# Estimates from a network trained on simulations for known or invented materials

ML-r2SCAN run on amorphous In40Ga31Zn21W8 oxide (remark: a learned potential made the glass) finished: static k value = 14.7
ML-r2SCAN run on a-La-Al-Ta-O (cation ratio La:Al:Ta = 44:34:22) (remark: a learned potential made the glass) finished: static k value = 18.3
ML-r2SCAN run on amorphous Sn19Se49S32 (remark: a learned potential made the glass) finished: static k value = 9.4
ML-r2SCAN run on amorphous Si85Co15 oxynitride with 48% N (remark: a learned potential made the glass) finished: static k value = 7.00
ML-r2SCAN run on amorphous indium-aluminum-arsenic (35 at.% In, 13 at.% Al and 52 at.% As) (remark: a learned potential made the glass) finished: static k value = 19.1
ML-r2SCAN run on a-Si-K-B-Al-O (cation ratio Si:K:B:Al = 31:27:23:19) (remark: a learned potential made the glass) finished: static k value = 5.52
ML-r2SCAN run on a-Ta-La-Zr-O (cation ratio Ta:La:Zr = 57:36:7) (remark: a learned potential made the glass) finished: static k value = 20.7
ML-r2SCAN run on amorphous Si60Al21Zn19 oxide (remark: a learned potential made the glass) finished: static k value = 5.70
ML-r2SCAN run on amorphous Hf88Al7Zr5 oxynitride with 50% N (remark: a learned potential made the glass) finished: static k value = 24.4
ML-r2SCAN run on a-IGZO (In:Zn:Ga = 85:8:7) (remark: a learned potential made the glass) finished: static k value = 15.7
ML-r2SCAN run on a-Al-Ti-La-O (cation ratio Al:Ti:La = 52:42:6) (remark: a learned potential made the glass) finished: static k value = 17.0
ML-r2SCAN run on a-La-Y-Zr-O (cation ratio La:Y:Zr = 51:46:3) (remark: a learned potential made the glass) finished: static k value = 22.6